Estimated by a model fitted to DFT

NaCl(100)/Rb<sub>2</sub>HgO<sub>2</sub>(001); ML-predicted r²SCAN+rVV10; work of separation (WoS) 0.26 J m⁻²
LaCd(111)/BaSb<sub>2</sub>O<sub>6</sub>(11-20); ML-predicted r²SCAN+rVV10 (remark: this method failed a lab check: work of separation); work of separation (WoS) 3.72 J m⁻²
Fm-3m NdSb(100) on I4/mmm WSi2(001); ML-predicted r²SCAN+rVV10; work of separation (WoS) 1.96 J m⁻²
Fm-3m Co(111) on Cmcm Nb2B3(010); ML-predicted r²SCAN+rVV10; work of separation (WoS) 4.4 J m⁻²
Y-terminated YB<sub>2</sub>(11−21) (aluminium diboride structure)/V(110) interface; ML-predicted r²SCAN+rVV10 (remark: this method has passed no lab check, and failed one on pairs that react); interfacial cleavage energy 2.6 J m⁻²
PdHg(111)/Ag<sub>2</sub>ZnSiS<sub>4</sub>(010); ML-predicted r²SCAN+rVV10 (remark: this method failed a lab check: work of separation); work of separation (WoS) 1.1 J m⁻²
Sr-terminated SrSnO<sub>3</sub>(010) (orthorhombic perovskite structure)/Sn(100) interface; ML-predicted r²SCAN+rVV10 (remark: this method failed a lab check: a work of adhesion's change between two substrates); interfacial cleavage energy 0.75 J m⁻²
Pm-3m LaMg(100) on P63/mmc PdTe(10-10); ML-predicted r²SCAN+rVV10; work of separation (WoS) 2.44 J m⁻²
Zn(0001)/La<sub>10</sub>Si<sub>8</sub>O<sub>3</sub>(10-10); ML-predicted r²SCAN+rVV10; work of separation (WoS) 1.68 J m⁻²
Pnma PdGe(011) on I41/amd YSi2(001); ML-predicted r²SCAN+rVV10; work of separation (WoS) 1.77 J m⁻²
Y<sub>2</sub>Ge<sub>2</sub>O<sub>7</sub>(001)/RuSb<sub>2</sub>(101); ML-predicted r²SCAN+rVV10; work of separation (WoS) 0.89 J m⁻²
tetragonal MoO<sub>2</sub>(100)/Mo<sub>3</sub>Si(100); ML-predicted r²SCAN+rVV10; work of separation (WoS) 3.1 J m⁻²